Estimated by a model fitted to DFT

* bcc Nb(100) on cubic Li3Sb(111): ML-predicted r2SCAN+rVV10 (remark: this method failed a lab check: work of separation) work of separation 1.4 J/m²
* orthorhombic IrGe(011) on tetragonal SnO2(101): ML-predicted r2SCAN+rVV10 (remark: this method failed a lab check: work of separation) work of separation 1.44 J/m²
* fcc Al(100) on hexagonal Ni3N(0001): ML-predicted r2SCAN+rVV10 work of separation 4.16 J/m²
* orthorhombic Ir2Si(010) on tetragonal MoSi2(101): ML-predicted r2SCAN+rVV10 work of separation 4.16 J/m²
* Ti(0001)–Ti-ended Ti3AlC2(0001) interface: ML-predicted r2SCAN+rVV10 (remark: this method has passed no lab check, and failed one on pairs that react) work of separation 4.09 J/m²
* cubic CdS(110) on orthorhombic BaMgF4(010): ML-predicted r2SCAN+rVV10 work of separation 0.69 J/m²
* orthorhombic Au2O3(100) on cubic PbS(111): ML-predicted r2SCAN+rVV10 work of separation 1.24 J/m²
* orthorhombic Si2N2O(110) on hexagonal AlN(10-10): ML-predicted r2SCAN+rVV10 work of separation 1.97 J/m²
* C2/m NbSb2(001) on P-421m BaS3(100): ML-predicted r2SCAN+rVV10 (remark: this method failed a lab check: work of separation) work of separation 2.3 J/m²
* cubic NbC(100) on cubic Cu3VS4(110): ML-predicted r2SCAN+rVV10 (remark: this method failed a lab check: work of separation) work of separation 1.09 J/m²
* Rh(111)–B-ended W2B(001) interface: ML-predicted r2SCAN+rVV10 (remark: this method has passed no lab check, and failed one on pairs that react) work of separation 4.95 J/m²
* Fm-3m BaO(100) on C2/m In2Si2O7(110): ML-predicted r2SCAN+rVV10 work of separation 1.16 J/m²
* tetragonal Sn(101) on trigonal Ti6O(0001): ML-predicted r2SCAN+rVV10 work of separation 3.1 J/m²
* Fm-3m ZrO2(111) on P63/mmc BN(0001): ML-predicted r2SCAN+rVV10 work of separation 0.41 J/m²
* hexagonal CuS(0001) on rock-salt NdTe(100): ML-predicted r2SCAN+rVV10 work of separation 1.84 J/m²
* sulvanite-type Cu3TaTe4(110) on cubic Li3Sb(110): ML-predicted r2SCAN+rVV10 work of separation 0.89 J/m²